# Machine-learning estimates for materials that may not exist (not calculations)

We ran ML-r²SCAN+SOC on F11GaMg2Ti (No. 164) and found that its conduction band spin splitting parameter αc is 0.0000 eV Å.

We ran ML-r²SCAN+SOC on Tl4Ge4Te3Se6 (P4/ncc) and found that its conduction band spin splitting parameter αc is 0.0000 eV Å.

When FLiO6SnTa2 (No. 74) is calculated with ML-r²SCAN+SOC, the conduction band spin splitting parameter αc is 0.0000 eV Å.

When AgInNaTe4Tl (No. 140) is calculated with ML-r²SCAN+SOC, the conduction band spin splitting parameter αc is 0.0007 eV Å.

When As2Cl3NSr6 (No. 12) is calculated with ML-r²SCAN+SOC, the conduction band spin splitting parameter αc is 0.0000 eV Å.

We ran ML-r²SCAN+SOC on Ca2S4SrZn (No. 63) and found that its conduction band spin splitting parameter αc is 0.0000 eV Å.

When F2FrITl2 (No. 1) is calculated with ML-r²SCAN+SOC, the conduction band spin splitting parameter αc is 0.3681 eV Å.

When RbTa(AsO4)2 (C2/m) is calculated with ML-r²SCAN+SOC, the conduction band spin splitting parameter αc is 0.0000 eV Å.